Output of a DFT surrogate (not first-principles results).

Compound  Space group  Method  Predicted band gap [eV]
trigonal CaInSbPdO  P3m1  ML-r2SCAN  0.00
monoclinic Li4ThTiO8  Cm  ML-TASK  2.81
monoclinic Cs2Ta10Ag3F55  P21/c  ML-r2SCAN  3.64
triclinic Hf8SeSO6  P1  ML-r2SCAN  0.00